1. Al2 Ca1 F12 Ga1 K1(10-10) slab (P321): ML-r²SCAN filled surface states above valence top 1.23 eV
2. Ag1 F12 Ga1 K6 Tl1 (C2): ML-r²SCAN shifted to the HSE06 gap efficiency of an ideal solar cell 0.5 μm thick by direct absorption 6.3 %
3. Ni2 Sn1 Y2 (Cmmm): ML-r²SCAN lowest plasma frequency 3.16 eV
4. La4Sc3Si2Te2SeO2 (P2/m): ML-r²SCAN+rVV10 elastic constant (C44) 45.7 GPa